Estimates for ideal, clean interfaces

| compound | functional | remark | work of separation W$_{sep}$ [J/m²] |
|---|---|---|---|
| Ti$_{5}$Te$_{4}$(110) (I4/m) deposited on cobalt(10$\bar{1}$1) (P6$_{3}$/mmc) | ML-r²SCAN+rVV10 | - | 2.08 |
| Ni$_{3}$Sn$_{4}$(100) (C2/m) deposited on sodium yttrium sulfide (0001) (R$\bar{3}$m) | ML-r²SCAN+rVV10 | this method failed a lab check: work of separation | 0.98 |
| calcium sulfide (100) (Fm$\bar{3}$m) deposited on gold(III) oxide (110) (Fdd2) | ML-r²SCAN+rVV10 | - | 2.53 |
| cobalt monogermanide (001) (C2/m) deposited on LaRh$_{2}$(100) (Fd$\bar{3}$m) | ML-r²SCAN+rVV10 | - | 3.29 |
| tin(110) (I4$_{1}$/amd) deposited on tin(IV) fluoride (001) (I4/mmm) | ML-r²SCAN+rVV10 | this method failed a lab check: work of separation | 0.47 |
| dimolybdenum carbide (101) (Pbcn) deposited on triiron aluminide (111) (Fm$\bar{3}$m) | ML-r²SCAN+rVV10 | - | 4.76 |
| Pm-3m TiTc(111) on R-3m CdCl2(0001) | ML-r²SCAN+rVV10 | this method failed a lab check: work of separation | 0.68 |
| Pm-3m LaZn(110) on I-43d Sc4C3(110) | ML-r²SCAN+rVV10 | this method failed a lab check: work of separation | 2.2 |
| platinum(111) (Fm$\bar{3}$m) deposited on tantalum nitride (100) (Fm$\bar{3}$m) | ML-r²SCAN+rVV10 | - | 4.25 |
| P63/mcm Zr5Ge3(10-10) on Pa-3 SrN2O6(110) | ML-r²SCAN+rVV10 | this method failed a lab check: work of separation | 3.97 |
| magnesium(0001) (P6$_{3}$/mmc) deposited on YIr$_{2}$(111) (Fd$\bar{3}$m) | ML-r²SCAN+rVV10 | - | 2.78 |
| scandium monoselenide (100) (Fm$\bar{3}$m) deposited on K$_{2}$MgH$_{4}$(001) (I4/mmm) | ML-r²SCAN+rVV10 | this method failed a lab check: work of separation | 0.57 |
| lutetium(0001) (P6$_{3}$/mmc) deposited on indium monosulfide (010) (Pnnm) | ML-r²SCAN+rVV10 | this method failed a lab check: work of separation | 3.17 |
| yttrium disilicate (110) (C2/m) deposited on lanthanum oxyfluoride (101) (P4/nmm) | ML-r²SCAN+rVV10 | - | 1.36 |
| yttrium phosphate (110) (I4$_{1}$/amd) deposited on lanthanum niobate (010) (C2/c) | ML-r²SCAN+rVV10 | - | 1.05 |
| P6/mmm YSi2(10-11) on I4/m Ga2Te5(100) | ML-r²SCAN+rVV10 | this method failed a lab check: work of separation | 0.6 |
| iridium(001)/W-terminated tungsten carbide (0001) | ML-r²SCAN+rVV10 | this method has passed no lab check, and failed one on pairs that react | 6.42 |
| thorium monotelluride (110) (Pm$\bar{3}$m) deposited on Ir$_{2}$Si(100) (Pnma) | ML-r²SCAN+rVV10 | - | 3.85 |
| Cu$_{15}$Si$_{4}$(110) (I$\bar{4}$3d) deposited on osmium(10$\bar{1}$1) (P6$_{3}$/mmc) | ML-r²SCAN+rVV10 | - | 4.89 |
| tantalum diantimonide (001) (C2/m) deposited on molybdenum disilicide (101) (I4/mmm) | ML-r²SCAN+rVV10 | - | 2.83 |
| copper(111) (Fm$\bar{3}$m) deposited on LaGa$_{2}$(10$\bar{1}$2) (P6/mmm) | ML-r²SCAN+rVV10 | - | 2.26 |
| tantalum(110)/cobalt monosilicide (001) | ML-r²SCAN+rVV10 | this method has passed no lab check, and failed one on pairs that react | 4.6 |
| titanium disilicide (010) (Cmcm) deposited on lanthanum bismuthide (100) (Fm$\bar{3}$m) | ML-r²SCAN+rVV10 | - | 1.44 |
| RuGa$_{2}$(010) (Fddd) deposited on barium hexafluorogermanate (11$\bar{2}$0) (R$\bar{3}$m) | ML-r²SCAN+rVV10 | - | 0.41 |
| Ta$_{2}$GaC(0001) (P6$_{3}$/mmc) deposited on cadmium telluride (100) (F$\bar{4}$3m) | ML-r²SCAN+rVV10 | this method failed a lab check: work of separation | 2.12 |
| tungsten carbide (10$\bar{1}$0) (P$\bar{6}$m2) deposited on indium(I) iodide (010) (Cmcm) | ML-r²SCAN+rVV10 | this method failed a lab check: work of separation | 0.83 |
| calcium(111)/Al-terminated aluminum diboride (0001) | ML-r²SCAN+rVV10 | this method has passed no lab check, and failed one on pairs that react | 1.53 |
| lead(100) (Fm$\bar{3}$m) deposited on cadmium selenide (10$\bar{1}$0) (P6$_{3}$mc) | ML-r²SCAN+rVV10 | this method failed a lab check: work of separation | 0.49 |
| molybdenum(111) (Im$\bar{3}$m) deposited on LaRh$_{2}$(100) (Fd$\bar{3}$m) | ML-r²SCAN+rVV10 | - | 3.93 |
| barium magnesium fluoride (010) (Cmc2$_{1}$) deposited on sodium chloride (110) (Fm$\bar{3}$m) | ML-r²SCAN+rVV10 | - | 0.6 |
| F-43m ZnTe(110) on P21/c SrBiO3(010) | ML-r²SCAN+rVV10 | - | 1.11 |
| TiRu(110) (Pm$\bar{3}$m) deposited on gadolinium orthogallate (100) (Pnma) | ML-r²SCAN+rVV10 | this method failed a lab check: work of separation | 2.86 |